Machine-learning estimates, not calculations

4H-SiC (P6₃mc), F-for-Si substitution complexed with a vanadium-for-Si substitution | surrogate HSE | binding energy (positive if they attract) (F_Si(0) + vanadium_Si(-1) → F_Si–vanadium_Si(-1)): 1.01 eV